Values estimated by a neural network for materials that may not exist (not calculations):

Crystal, Theory, Remark, E_form [eV/atom]
amorphous 70.5SrO-13.6Al2O3-15.9SiO2 (mol%), ML-r2SCAN, a learned potential made the glass, -3.15